Estimated by a model fitted to DFT

According to ML-r2SCAN+rVV10, a film of orthorhombic YSi(001) on tetragonal Rb2HgO2(001) (remark: this method failed a lab check: work of separation) has a work of separation of 1.13 J/m².